{"compound": "CoZrCuN2", "space_group": "No. 51", "method": "ML-r2SCAN, quasi-harmonic to first order", "direction-averaged linear expansion coefficient αL(300 K) computed with the r2SCAN functional [×10⁻⁶ K⁻¹]": 7}
{"compound": "PtSnTe", "space_group": "No. 29", "method": "ML-r2SCAN", "direction-averaged coefficient of linear thermal expansion (CLTE) at room temperature [×10⁻⁶ K⁻¹]": 9}
{"compound": "Ca4Hf10In2Sn7Pt", "space_group": "No. 38", "method": "ML-r2SCAN", "direction-averaged coefficient of linear thermal expansion (CLTE) at room temperature [×10⁻⁶ K⁻¹]": 10}
{"compound": "RbLiZn3O4", "space_group": "No. 8", "method": "ML-r2SCAN, quasi-harmonic to first order", "direction-averaged linear expansion coefficient αL(300 K) computed with the r2SCAN functional [×10⁻⁶ K⁻¹]": 11}
{"compound": "K2PdS8O26", "space_group": "No. 2", "method": "ML-r2SCAN+U", "direction-averaged coefficient of linear thermal expansion (CLTE) at room temperature [×10⁻⁶ K⁻¹]": 25}
{"compound": "Au4Ge5P3", "space_group": "No. 1", "method": "ML-r2SCAN, quasi-harmonic to first order", "direction-averaged linear expansion coefficient αL(300 K) computed with the r2SCAN functional [×10⁻⁶ K⁻¹]": 9}
{"compound": "TaPd2", "space_group": "No. 71", "method": "ML-r2SCAN, quasi-harmonic to first order", "direction-averaged linear expansion coefficient αL(300 K) computed with the r2SCAN functional [×10⁻⁶ K⁻¹]": 9}
{"compound": "MgRuIn2", "space_group": "No. 63", "method": "ML-r2SCAN, quasi-harmonic to first order", "direction-averaged linear expansion coefficient αL(300 K) computed with the r2SCAN functional [×10⁻⁶ K⁻¹]": 13}
{"compound": "ZnMoO3", "space_group": "No. 15", "method": "ML-r2SCAN", "direction-averaged coefficient of linear thermal expansion (CLTE) at room temperature [×10⁻⁶ K⁻¹]": 6}
{"compound": "C11H11NO5", "space_group": "P-1", "method": "ML-r2SCAN", "direction-averaged coefficient of linear thermal expansion (CLTE) at room temperature [×10⁻⁶ K⁻¹]": 20}
{"compound": "BiCuIn2", "space_group": "No. 194", "method": "ML-r2SCAN, quasi-harmonic to first order", "direction-averaged linear expansion coefficient αL(300 K) computed with the r2SCAN functional [×10⁻⁶ K⁻¹]": 19}
{"compound": "MgZnS2", "space_group": "P-4m2", "method": "ML-r2SCAN+rVV10", "direction-averaged coefficient of linear thermal expansion (CLTE) at room temperature [×10⁻⁶ K⁻¹]": 6}
{"compound": "BaO (barium oxide)", "space_group": "No. 194", "method": "ML-r2SCAN, quasi-harmonic to first order", "direction-averaged linear expansion coefficient αL(300 K) computed with the r2SCAN functional [×10⁻⁶ K⁻¹]": 16}
{"compound": "MoFeAl3Ga", "space_group": "No. 5", "method": "ML-r2SCAN, quasi-harmonic to first order", "direction-averaged linear expansion coefficient αL(300 K) computed with the r2SCAN functional [×10⁻⁶ K⁻¹]": 11}
{"compound": "Pd6Te", "space_group": "No. 166", "method": "ML-r2SCAN", "direction-averaged coefficient of linear thermal expansion (CLTE) at room temperature [×10⁻⁶ K⁻¹]": 15}
{"compound": "Lu6Zr5Tl2B4C2", "space_group": "P-4m2", "method": "ML-r2SCAN", "direction-averaged coefficient of linear thermal expansion (CLTE) at room temperature [×10⁻⁶ K⁻¹]": 7}
{"compound": "Ca3LaP4Rh4", "space_group": "No. 44", "method": "ML-r2SCAN, quasi-harmonic to first order", "direction-averaged linear expansion coefficient αL(300 K) computed with the r2SCAN functional [×10⁻⁶ K⁻¹]": 11}
{"compound": "Ra2LaMn3O7", "space_group": "Pmmm", "method": "ML-r2SCAN, quasi-harmonic to first order", "direction-averaged linear expansion coefficient αL(300 K) computed with the r2SCAN functional [×10⁻⁶ K⁻¹]": 13}
{"compound": "hexagonal perovskite Ba5Ta4O15", "method": "ML-r2SCAN", "direction-averaged coefficient of linear thermal expansion (CLTE) at room temperature [×10⁻⁶ K⁻¹]": 11}
{"compound": "Cd8S7Se", "space_group": "No. 216", "method": "ML-r2SCAN+rVV10", "direction-averaged coefficient of linear thermal expansion (CLTE) at room temperature [×10⁻⁶ K⁻¹]": 4}
{"compound": "HoTaN", "space_group": "P4/nmm", "method": "ML-r2SCAN, quasi-harmonic to first order", "direction-averaged linear expansion coefficient αL(300 K) computed with the r2SCAN functional [×10⁻⁶ K⁻¹]": 6}
{"compound": "PtSe", "space_group": "No. 194", "method": "ML-r2SCAN", "direction-averaged coefficient of linear thermal expansion (CLTE) at room temperature [×10⁻⁶ K⁻¹]": 11}
{"compound": "Ba3Ir2Zn9", "space_group": "No. 71", "method": "ML-r2SCAN, quasi-harmonic to first order", "direction-averaged linear expansion coefficient αL(300 K) computed with the r2SCAN functional [×10⁻⁶ K⁻¹]": 17}
{"compound": "NpAl3CuSeS", "space_group": "No. 166", "method": "ML-r2SCAN, quasi-harmonic to first order", "direction-averaged linear expansion coefficient αL(300 K) computed with the r2SCAN functional [×10⁻⁶ K⁻¹]": 11}